Surrogate-model predictions

TiB2(10-12) on Ru2B3(10-10) by estimated r2SCAN+rVV10 -> ideal work of separation 4.89 J/m^2
F-43m BAs(110) on Pn-3m Ag2O(100) by estimated r2SCAN+rVV10 -> ideal work of separation 2.28 J/m^2
MgAg(110) on PdS(110) by estimated r2SCAN+rVV10 (remark: this method failed a lab check: work of separation) -> ideal work of separation 1.94 J/m^2
I4/mcm Co2B(110) on P-3m1 TiSe2(0001) by estimated r2SCAN+rVV10 -> ideal work of separation 1.77 J/m^2